# Neural-network predictions for known or invented materials

According to ML-r²SCAN+rVV10, glassy Ti-doped ZrO₂ (16 cation % Ti) (remark: a learned potential made the glass) has a density of 5.30 g/cm³.

According to ML-r²SCAN+rVV10, glassy germanium scandium oxide (Ge₀.₇₃Sc₀.₂₇O₁.₈₆₅) (remark: a learned potential made the glass) has a density of 4.08 g/cm³.

At the ML-r²SCAN+rVV10 level, glassy zinc silicon tin oxide (Zn₀.₅₄Si₀.₂₄Sn₀.₂₂O₁.₄₆) (remark: a learned potential made the glass) shows a density of 5.00 g/cm³.

According to ML-r²SCAN+rVV10, glassy lanthanum tantalum hafnium niobium oxide (La₀.₃₂Ta₀.₃Hf₀.₂₉Nb₀.₀₉O₂.₀₃₅) (remark: a learned potential made the glass) has a density of 7.48 g/cm³.

According to ML-r²SCAN+rVV10, amorphous As32Si40Se28 (remark: a learned potential made the glass) has a density of 3.66 g/cm³.

At the ML-r²SCAN+rVV10 level, glassy Ge-Te-Ga-Se (34 at.% Te, 15 at.% Ga and 15 at.% Se, balance Ge) (remark: a learned potential made the glass) shows a density of 5.25 g/cm³.

According to ML-r²SCAN+rVV10, glassy Se-As-Sn-Ge (26 at.% As, 18 at.% Sn and 14 at.% Ge, balance Se) (remark: a learned potential made the glass) has a density of 5.00 g/cm³.

At the ML-r²SCAN+rVV10 level, glassy Hf-Ti-Zr-O (cation ratio Hf:Ti:Zr = 51:37:12) (remark: a learned potential made the glass) shows a density of 7.08 g/cm³.

According to ML-r²SCAN+rVV10, glassy germanium tantalum tellurium tin oxide (Ge₀.₄Ta₀.₃₅Te₀.₁₈Sn₀.₀₇O₂.₁₇₅) (remark: a learned potential made the glass) has a density of 5.74 g/cm³.

According to ML-r²SCAN+rVV10, glassy tantalum tellurium niobium oxide (Ta₀.₈₂Te₀.₁₄Nb₀.₀₄O₂.₄₃) (remark: a learned potential made the glass) has a density of 7.07 g/cm³.

At the ML-r²SCAN+rVV10 level, glassy aluminum germanium oxide (Al₀.₆₆Ge₀.₃₄O₁.₆₇) (remark: a learned potential made the glass) shows a density of 3.76 g/cm³.

According to ML-r²SCAN+rVV10, glassy tantalum hafnium silicon oxide (Ta₀.₅Hf₀.₂₇Si₀.₂₃O₂.₂₅) (remark: a learned potential made the glass) has a density of 6.72 g/cm³.

At the ML-r²SCAN+rVV10 level, glassy zirconium lanthanum oxide (Zr₀.₆₉La₀.₃₁O₁.₈₄₅) (remark: a learned potential made the glass) shows a density of 5.74 g/cm³.

At the ML-r²SCAN level, non-crystalline Zr-Lu-Hf (38 at.% Lu and 15 at.% Hf, balance Zr) (remark: a learned potential made the glass) shows a density of 9.51 g/cm³.

At the ML-r²SCAN+rVV10 level, glassy tin aluminum indium oxide (Sn₀.₅₉Al₀.₃₁In₀.₁O₁.₇₉₅) (remark: a learned potential made the glass) shows a density of 5.83 g/cm³.

At the ML-r²SCAN+rVV10 level, glassy silicon aluminum lanthanum oxide (Si₀.₆₄Al₀.₃La₀.₀₆O₁.₈₂) (remark: a learned potential made the glass) shows a density of 2.70 g/cm³.